Estimates, from a fitted model

Columns: ML-estimated energy gap [eV]; ML-estimated Young's modulus [GPa]
Li₈LaScSnS₉ 2.6, 67
GeP₂Se₆ 1.9, 23
Rb₂CdV₃.₂P₀.₈O₁₂ 2.8, 64
Rb₂PdO₈ 2.1, 30
K6EuAgAs3 1.0, 25
CuAlSeTe 2.3, 70
Tl2AuSbS4 1.5, 28
Ge₀.₅₈Sn₀.₄₂O₂ 4.0, 290
PrAgP₄O₁₂ 5.3, 75
ZnSc₂O₁.₇Se₂.₃ 1.8, 100
Rb₅Pb(PSe₃)₄ 2.0, 20
magnesium germanium arsenide 1.5, 71
PH12C4Cl [P63mc] 6.5, 9
CeBiSe₃ 0.50, 61
Cu₂SiO₄ 2.6, 140
LaSe₃ 1.2, 64
Tl2SiTe3 0.8, 21
SrGa₂Se₂S₂ 3.3, 57
Ca₃MoN₄ 2.7, 100
Tl₀.₈Ga₀.₇Sn₀.₃Te₂ 0.73, 31
Na₄NdSbSe₆ 1.8, 38
SeI 1.7, 16
K0.9Cs0.1EuPSe4 [Pnma] 1.9, 26
Bi₂Te₀.₂₄Se₂.₇₆ [Pnma] 0.52, 44
Zn₂Si₀.₀₅Ge₁.₉₅AsP₃ 1.9, 120
Na3AlB4O9 [P21/m] 4.6, 79
Al1.96Co0.04O3 5.8, 390
Pr₃WS₄.₂O₁.₈Cl₃ 2.3, 74
Rb3GaSe3 [P21/c] 2.8, 21
CoCl3 2.3, 35
O7SbTbYb2 3.6, 220
Cs4SnSb2F14 5.0, 23